Learned estimates of DFT results (not calculations)

Calculations on Sn2Zn2Sb3 in C2/m with ML-r2SCAN+rVV10 (remark: without LO-TO splitting) yield a highest optical phonon frequency at Γ of 193 1/cm.

With ML-r²SCAN, we obtain for amorphous silicon yttrium oxynitride (Y/(Si+Y) = 0.17, N/(N+O) = 0.26) (remark: a learned potential made the glass) an energy of formation of -2.49 eV atom⁻¹.

With ML-r2SCAN on a learned potential's paths, we obtain for osmium vacancy diffusion in Hf2Os4InSb in P4/mmm, #123 (path: the easiest) a migration barrier of 3.33 eV.

Calculations on the tetragonal Ta2Ni (211)/orthorhombic BiCuS2 (001) interface with ML-r2SCAN+rVV10 (remark: this method failed a lab check) yield a work of separation of 3.18 J m-2.

With ML-r2SCAN+rVV10, we obtain for Ba2LaAsSe5 in Cmc21, #36 a predicted Eg of 1.15 eV.

With ML-r2SCAN with HSE06 band edges, we obtain for the interface between CuGa2 and GaN (000-1) (remark: this method failed a lab check) an n-type barrier height of 0.68 eV.

Calculations on the (20-1) face of Cu24OsPt23 in Cm, #8 with ML-RPBE yield a H adsorption energy (RPBE) of -0.45 eV.

Calculations on Y5As3 in Pnma, #62 with ML-r²SCAN yield a free-carrier plasma frequency of 1.61 eV.